Formula; Functional; Result
CdZnTe2(100) [zincblende (110)]/cubic SrZrO3(110); ML-r²SCAN+rVV10 with HSE06 band edges; valence band offset of CdZnTe2 with respect to SrZrO3 2.54 eV
CuPN2(100)/NaH(100); ML-r²SCAN+rVV10 with HSE06 band edges; valence band offset of CuPN2 with respect to NaH 0.76 eV
AlGa3N4(010) [wurtzite (11-20)]/CaZnF4(001); ML-r²SCAN+rVV10 with HSE06 band edges; valence band offset of AlGa3N4 with respect to CaZnF4 3.45 eV
La2Zr2O7(110)/cubic GaN(110); ML-r²SCAN+rVV10 with HSE06 band edges; valence band offset of La2Zr2O7 with respect to GaN -1.17 eV